Estimated by a model fitted to DFT

surrogate r²SCAN+rVV10 run on hexagonal SrPd₅ (0001) grown on orthorhombic W₂C (010) finished: W_sep = 4.51 J m⁻²
surrogate r²SCAN+rVV10 run on tetragonal MoSi₂ (101) grown on L12 ThRh₃ (100) finished: W_sep = 5.04 J m⁻²
surrogate r²SCAN+rVV10 run on R-3c AlF3(01-12) on Pm-3m Ca3PN(110) finished: W_sep = 0.66 J m⁻²
surrogate r²SCAN+rVV10 run on AlB2-type YSi₂ (11-20) grown on orthorhombic Ru₂Si (100) finished: W_sep = 4.67 J m⁻²